Estimated by a model fitted to DFT

Im-3m V(110) on I41md NbP(101) / estimated r2SCAN+rVV10 / interface separation energy 4.97 J/m2
cubic Pt(110)/tetragonal LaOF(001) interface / estimated r2SCAN+rVV10 (remark: this method failed a lab check: work of separation) / interface separation energy 1.15 J/m2
C49-type TiSi2(001) with a Tl(0001) overlayer / estimated r2SCAN+rVV10 (remark: this method has passed no lab check, and failed one on pairs that react) / work of interfacial separation per unit area 1.16 J/m2
Pm-3m MgPd(110) on P-31c Ti3O(0001) / estimated r2SCAN+rVV10 / interface separation energy 3.33 J/m2